Task: estimate the ML-r2SCAN result for AuCo$_{35}$Ga$_{14}$P$_7$Ta$_8$ (Pm).
Answer: figure of merit ρλ along the optimal transport axis 23.7 ×10⁻¹⁶ Ω m²

Q: What does ML-r2SCAN+rVV10 give for Cl$_4$ReSTe (I$\bar{4}$)?
A: The cohesive energy (E$_{coh}$) is 3.44 eV atom⁻¹.

Task: estimate the ML-r2SCAN result for MgMn12VPt4 (Fmm2).
Answer: net magnetic moment μ 0.004 μ_B/atom

Q: What does ML-r2SCAN give for Cu$_6$Fe$_3$PtZn$_3$Zr$_9$ (C2/m)?
A: The reflectance at 550 nm is 54.7 %.